Estimated by a model fitted to DFT

Task: estimate the ML-HSE06 hybrid DFT result for Cu_{i}–Fe_{i} in wurtzite gallium mononitride [P6_3mc].
Answer: binding energy of the complex (Cu_{i}^+ + Fe_{i}^+ -> (Cu_{i}-Fe_{i})^2+, positive means attraction) -0.04 eV

Task: estimate the ML-r2SCAN meta-GGA result for W migration by the interstitial mechanism in SiC [F-43m] (3C, charge +4).
Answer: migration barrier 2.6 eV

Q: What does surrogate HSE06 hybrid DFT give for As_{Be}–Li_{Be} in alpha-beryllium monoxide (remark: shallow levels aren't counted)?
A: The transition level (2−/4−) above Ev is 9.16 eV.

Task: estimate the estimated HSE06 hybrid DFT result for Se on N's site next to interstitial Fe in Si2N2O [Cmc21].
Answer: binding energy of the complex (Se_{N}^+ + Fe_{i}^+ -> (Se_{N}-Fe_{i})^2+, positive means attraction) -0.91 eV

Task: estimate the estimated HSE06 hybrid DFT result for Li_{Hf}–Si_{Hf} in hafnium(IV) oxide (HfO2) [Pca2_1].
Answer: binding energy of the complex (Li_{Hf}^0 + Si_{Hf}^+ -> (Li_{Hf}-Si_{Hf})^+, positive means attraction) 1.22 eV

Q: What does ML-estimated HSE06 hybrid DFT give for La_{Zr}–Li_{Hf} in hafnium zirconate (HfZrO4) [Pc] (atomically ordered alloy)?
A: The binding energy of the complex (Fermi energy at the conduction band edge, positive means attraction) is -0.16 eV.

Q: What does ML-predicted HSE06 hybrid DFT give for As on Si's site next to F on Ge's site in zinc-blende SiGe [F-43m] (an ordered alloy)?
A: The binding energy of the complex (Fermi energy at the valence band edge, positive means attraction) is 0.26 eV.

Task: estimate the ML-HSE06 hybrid DFT result for C on O's site next to Ga on Al's site in θ-Al2O3 [C2/m] (remark: shallow levels aren't counted).
Answer: transition level (2+/0) above Ev 2.25 eV

Q: What does estimated HSE06 hybrid DFT give for interstitial Cu next to interstitial F in beta-Ga2O3 [C2/m]?
A: The binding energy of the complex (neutral defects, positive means attraction) is 3.59 eV.

Task: estimate the ML-predicted r2SCAN meta-GGA result for Cu interstitial migration in garnet Y3Al5O12 (charge state 0).
Answer: migration barrier 0.27 eV

Task: estimate the ML-HSE06 hybrid DFT result for Hf_{In}–Fe_{i} in indium gallium zinc oxide (InGaZnO4) [P2/m] (atomically ordered alloy).
Answer: binding energy of the complex (Fermi energy at the valence band edge, positive means attraction) -1.02 eV

Task: estimate the surrogate HSE06 hybrid DFT result for Be on Al's site next to Sc on Al's site in wurtzite AlN [P63mc].
Answer: binding energy of the complex (Fermi energy at the conduction band edge, positive means attraction) 0.1 eV

Q: What does ML-HSE06 hybrid DFT give for Al_{Si}–Ga_{Si} in β-trisilicon tetranitride?
A: The binding energy of the complex (neutral defects, positive means attraction) is 0.31 eV.

Task: estimate the estimated HSE06 hybrid DFT result for In on Cd's site next to Re on Cd's site in zinc-blende CdTe [F-43m].
Answer: binding energy of the complex (In_{Cd}^+ + Re_{Cd}^0 -> (In_{Cd}-Re_{Cd})^+, positive means attraction) 0.07 eV

Task: estimate the ML-HSE06 hybrid DFT result for As on Si's site next to interstitial N in alpha-quartz SiO2 [P3221].
Answer: binding energy of the complex (As_{Si}^+ + N_{i}^- -> (As_{Si}-N_{i})^0, positive means attraction) 2.57 eV

Task: estimate the surrogate HSE06 hybrid DFT result for As_{O}–C_{O} in alpha-tin(II) oxide.
Answer: binding energy of the complex (As_{O}^- + C_{O}^4+ + 2 h⁺ -> (As_{O}-C_{O})^5+, positive means attraction) 1.93 eV

Task: estimate the ML-HSE06 hybrid DFT result for Ga_{Zn}–Sn_{Zn} in B4 zinc monoxide (remark: shallow levels aren't counted).
Answer: triple donor level (3+/2+) above Ev 1.96 eV

Task: estimate the ML-HSE06 hybrid DFT result for Mo_{In}–Nb_{Ga} in CuAu-I ordered GaInAs2 [P-4m2] (atomically ordered alloy).
Answer: binding energy of the complex (Fermi energy at mid-gap, positive means attraction) 0.05 eV

Q: What does ML-predicted HSE06 hybrid DFT give for a Li interstitial complexed with a vanadium interstitial in diamond cubic elemental silicon [Fd-3m] (remark: shallow levels aren't counted)?
A: The double donor level (2+/+) above Ev is 0.53 eV.

Task: estimate the ML-predicted HSE06 hybrid DFT result for Br on O's site next to W on La's site in hexagonal La2O3 [P-3m1].
Answer: binding energy of the complex (neutral defects, positive means attraction) 1.43 eV

Task: estimate the surrogate HSE06 hybrid DFT result for an I atom occupying an O lattice site adjacent to a Fe atom occupying a Ce lattice site in ceria (cerium(IV) oxide) (remark: shallow levels aren't counted).
Answer: donor level (+/0) above Ev 1.55 eV

Q: What does ML-r2SCAN meta-GGA give for B interstitial migration in tetragonal zirconium(IV) oxide (charge state +1)?
A: The migration barrier is 1.36 eV.

Q: What does surrogate HSE06 hybrid DFT give for interstitial Cl next to interstitial H in HfSiO4 [I41/amd]?
A: The binding energy of the complex (Cl_{i}^- + H_{i}^- -> (Cl_{i}-H_{i})^2-, positive means attraction) is 0.28 eV.

Q: What does ML-predicted HSE06 hybrid DFT give for Mo interstitial migration in bixbyite scandium sesquioxide (charge state +2)?
A: The migration barrier is 2.11 eV.

Q: What does ML-estimated r2SCAN meta-GGA give for S-vacancy-assisted migration of S-site F in zinc-blende ZnS (charge state +1)?
A: The migration barrier is 2.43 eV.

Task: estimate the ML-predicted HSE06 hybrid DFT result for F_{Sb}–Li_{i} in zinc-blende gallium(III) antimonide [F-43m] (remark: shallow levels aren't counted).
Answer: transition level (+/−) below Ec 0.39 eV

Q: What does estimated r2SCAN meta-GGA give for Fe interstitial migration in rutile germanium(IV) oxide (charge state 0)?
A: The migration barrier is 0.34 eV.

Task: estimate the ML-r2SCAN meta-GGA result for Mn interstitial migration in zinc-blende indium monophosphide (charge state +1).
Answer: migration barrier 0.66 eV